{"formula": "sodium sulfide", "sg": "Fm-3m", "xc": "ML-r2SCAN and r2SCAN+rVV10", "ionic part of the relative permittivity": 2.87}